Q: What does ML-r²SCAN and r²SCAN+rVV10 give for Sn3CuTaNa2Se10 (Pc)?
A: The optical permittivity ε_opt is 7.5.

Q: What does ML-r2SCAN give for W10Cr3O39 (P1)?
A: The optical permittivity ε_opt is 5.1.

Task: estimate the ML-HSE06 result for CrScS3 (P-3m1).
Answer: optical permittivity ε_opt 7.7

Task: estimate the ML-r2SCAN result for Ga5AgS8 (P-42m).
Answer: ε∞ (r2SCAN) 5.7

Q: What does ML-HSE06, on the structure from r²SCAN give for CdBeO2 (I-42d)?
A: The optical dielectric constant ε∞ calculated with HSE06 is 3.9.

Task: estimate the ML-r2SCAN result for CsI2Cl5 (P-1).
Answer: ε∞ (r2SCAN) 3.9

Q: What does ML-r2SCAN give for Na3Al2Ga2AgO8 (I-4)?
A: The ε∞ (r2SCAN) is 2.9.

Q: What does ML-HSE06 give for nickel metavanadate (R3)?
A: The optical permittivity ε_opt is 5.7.

Q: What does ML-HSE06 give for Al2Y6Ba7O19 (P6_3/mmc)?
A: The optical permittivity ε_opt is 3.5.

Task: estimate the ML-r²SCAN and r²SCAN+rVV10 result for In4PbI6 (P4/mnc).
Answer: optical permittivity ε_opt 8.0

Q: What does ML-r2SCAN give for Mo3LiCsO10 (Pnma)?
A: The optical permittivity ε_opt is 3.6.

Q: What does ML-r²SCAN+U+rVV10 and HSE06 give for PuBaRb2O5 (Immm)?
A: The optical permittivity ε_opt is 3.6.

Task: estimate the ML-HSE06 result for TiMnCl6 (Fm-3m).
Answer: optical permittivity ε_opt 3.8

Q: What does ML-HSE06 give for Cs2CrO4 (C2/m)?
A: The optical permittivity ε_opt is 2.7.

Task: estimate the ML-r2SCAN result for Cd4Rb2Sr9O14 (C2/m).
Answer: ε∞ (r2SCAN) 3.7

Q: What does ML-r2SCAN give for ErS2 (P2_1/c)?
A: The optical permittivity ε_opt is 9.